Estimates, from a fitted model

For each compound: ML-estimated melting point T_m [K]; ML-estimated thermal conductivity κ [W/(m K)]; ML-estimated Debye characteristic temperature [K]
Ca3Bi2O6 = 1542, 2.02, 293
TlPdCl3 = 619, 0.84, 139
CoCu2 = 1270, 105, 365
Y3Ho5O12 = 2572, 6.6, 420
dioxygen monofluoride = 142, 2.49, 187
Cmcm RhYb = 1620, 33.3, 201
Tm0.8832Er0.0768Te = 1999, 7.9, 184
PrTeF = 1729, 2.28, 264
P63/mmc Sc2OS = 2311, 19.3, 553
Li2ZnSiS4 = 1265, 3.76, 373
OB = 1035, 64, 617
Tl2Sn(BiS3)2 = 899, 0.53, 177
LuNi = 1466, 36.0, 231
HRu3IBr9 = 535, 0.92, 128
Cs1.2Rb0.8 = 317, 18.2, 44.9
TlAlTe2 = 1146, 0.61, 153
Tb2Pb2O7 = 1819, 1.64, 373
Zr4CuSi4 = 2192, 16.7, 494
I-43m Zn9.7755Ni0.5145Co2.66 = 1083, 24.3, 366
Dy2In3Cl15 = 702, 0.91, 160
SrHg2N2 = 1102, 3.77, 222
NdTe6 = 945, 13.2, 146
Ag4Sb3H3C3Se5 = 600, 0.59, 142
Rb24Ce3ScFeO21 = 1096, 1.05, 217
Tl3Te2H12Cl3O10 = 535, 0.71, 190
gadolinium monoxide (Pm-3m) = 2858, 16.6, 369
Fm-3m CeTl3Cl6 = 821, 0.467, 141
NSI = 382, 2.42, 138
Li2GdZn2 = 846, 25.5, 244
YP2 = 1713, 3.45, 408
Mn3Cl2 = 1100, 2.74, 272
ordered AgGa0.5Al0.5Te2 = 1052, 1.07, 184